Surrogate-model predictions

[ML-predicted HSE06] 3C-SiC [F-43m], diffusion of C-site Lu via C vacancies, triply positive: migration barrier = 6.08 eV